Machine-learning estimates for real and hypothetical materials:

monolayer GeSe on a Ni(100) electrode was studied in ML-r2SCAN+rVV10 with HSE06 band edges (remark: this method failed a lab check), where its n-type barrier height equals 0.80 eV.

monolayer TiS3 on a MoSi2(110) electrode was studied in ML-r2SCAN+rVV10 with HSE06 band edges (remark: this method failed a lab check), where its n-type barrier height equals 0.16 eV.

Within ML-r2SCAN+rVV10 with HSE06 band edges, monolayer α-In2Se3 (octahedral In down) on a VN(100) electrode (remark: this method failed a lab check) is found to have an n-type barrier height of -0.50 eV.

Within ML-r2SCAN+rVV10 with HSE06 band edges, monolayer HfSe2 on Au(100) (remark: this method failed a lab check) is found to have an n-type barrier height of 0.27 eV.